Estimates, from a fitted model

Columns: ML-estimated elastic constant C11 [GPa]; ML-estimated volume per atom [Å³]
Al2In0.02Ga0.98As3 | 120 22.7
MgFe₂In | 110 16.13
Cr₃F₁₆ | 17 13.37
Mo3Sb5.75Te1.25 | 180 22.5
Ca(LiO)2 (space group P-3m1) | 190 10.66
Cs₂MnCl₄ | 35 32.2
B₀.₀₂₂₂Zn₀.₇₁₇₈Fe₀.₁₈Mg₀.₀₈Al₂O₄ | 290 9.55
hexagonal Rh₂Cr (space group P6₄22, #181) | 360 13.48